Within ML-r2SCAN, a neutral Nb vacancy in BiNbO2(SeO3)2 (Aem2) (Nb-rich) is found to have a formation energy of 13.43 eV.
Within ML-r2SCAN, a neutral boron-site vacancy in ZnSnB$_2$O$_6$ (R$\bar{3}$) (boron-rich environment) is found to have a formation energy of 10.05 eV.
A neutral C vacancy in WTc3C2 (P-6m2) (C-rich) was studied in ML-r2SCAN, where its formation energy equals 1.89 eV.
A neutral copper-site vacancy in CrCuO$_4$ (Cmcm) (copper-rich environment) was studied in ML-r2SCAN+U, where its formation energy equals 4.10 eV.